Machine-learning estimates, not calculations

When P-31c Ti6O(10-10) on R-3 MgPdF6(01-12) is calculated with estimated r2SCAN+rVV10 (remark: this method failed a lab check: work of separation), the interface separation energy is 9.6 J/m².
When monoclinic HgCdO2(11-1) on a rhombohedral RbSmO2(10-11) substrate is calculated with estimated r2SCAN+rVV10, the interface separation energy is 0.91 J/m².
We ran estimated r2SCAN+rVV10 on orthorhombic ZrPtGe(001) on a body-centered cubic V(110) substrate and found that its interface separation energy is 4.54 J/m².
When body-centered cubic Mo(100) on a tetragonal Cu2HgSiTe4(103) substrate is calculated with estimated r2SCAN+rVV10 (remark: this method failed a lab check: work of separation), the interface separation energy is 3.33 J/m².
When tetragonal ZnGeP2(101) on a yellow TlI(010) substrate is calculated with estimated r2SCAN+rVV10, the interface separation energy is 0.35 J/m².
We ran estimated r2SCAN+rVV10 on a film of In(101) on Ti2N(111) (anti-rutile type) (remark: this method has passed no lab check, and failed one on pairs that react) and found that its work of interfacial separation per unit area is 1.85 J/m².
We ran estimated r2SCAN+rVV10 on GaSe(0001) (P6_3/mmc) on a rhombohedral AgScO2(01-12) substrate and found that its interface separation energy is 0.4 J/m².
When Cmcm TiSi2(010) on Pm-3m HoRh(100) is calculated with estimated r2SCAN+rVV10, the interface separation energy is 4.53 J/m².
We ran estimated r2SCAN+rVV10 on orthorhombic NiSi(111) on a hexagonal HfB2(11-20) substrate and found that its interface separation energy is 4.16 J/m².
When tetragonal NbPd3(001) on a B2 TmTl(110) substrate is calculated with estimated r2SCAN+rVV10, the interface separation energy is 3.25 J/m².
When cubic TmMg(100) on a hexagonal Zr5Ge3(10-10) substrate is calculated with estimated r2SCAN+rVV10, the interface separation energy is 2.77 J/m².
We ran estimated r2SCAN+rVV10 on a film of Sb(0001) on SrMoO4(001) (scheelite type) (remark: this method failed a lab check: a work of adhesion's change between two substrates) and found that its work of interfacial separation per unit area is 0.27 J/m².
We ran estimated r2SCAN+rVV10 on cubic CaF2(111) on an orthorhombic BaPdS2(110) substrate and found that its interface separation energy is 0.37 J/m².
When body-centered cubic K(110) on a rhombohedral RbLuO2(0001) substrate is calculated with estimated r2SCAN+rVV10 (remark: this method failed a lab check: work of separation), the interface separation energy is 0.11 J/m².
When Im-3m K(100) on P63/mmc Ti(10-11) is calculated with estimated r2SCAN+rVV10, the interface separation energy is 0.85 J/m².
We ran estimated r2SCAN+rVV10 on cubic Sr3SnO(100) on an α-B6O(01-12) substrate (remark: this method failed a lab check: work of separation) and found that its interface separation energy is 2.43 J/m².
We ran estimated r2SCAN+rVV10 on Tl(0001) on HfSiO4(100) (zircon structure) (remark: this method failed a lab check: a work of adhesion's change between two substrates) and found that its work of interfacial separation per unit area is 0.49 J/m².
When P63/mmc NiSb(10-10) on P-6m2 NbN(10-11) is calculated with estimated r2SCAN+rVV10, the interface separation energy is 2.43 J/m².
When trigonal Mg3Nb6O11(10-10) on a wurtzite-stannite Cu2CdSiS4(010) substrate is calculated with estimated r2SCAN+rVV10, the interface separation energy is 1.09 J/m².
When a film of Ag(001) on HfO2(001) (tetragonal zirconia structure) is calculated with estimated r2SCAN+rVV10 (remark: this method failed a lab check: a work of adhesion's change between two substrates), the work of interfacial separation per unit area is 0.69 J/m².
We ran estimated r2SCAN+rVV10 on tetragonal V3B2(100) on an orthorhombic BaPd(010) substrate and found that its interface separation energy is 1.99 J/m².
When Pm-3m NiAl(111) on Cmcm Y3Ge4(001) is calculated with estimated r2SCAN+rVV10, the interface separation energy is 2.71 J/m².
We ran estimated r2SCAN+rVV10 on rhombohedral GeSb2Te4(0001) on a tetragonal Ba2PbO4(001) substrate and found that its interface separation energy is 0.41 J/m².
We ran estimated r2SCAN+rVV10 on cubic Mo3Ga(110) on a monoclinic Nb2O5(111) substrate (remark: this method failed a lab check: work of separation) and found that its interface separation energy is 2.52 J/m².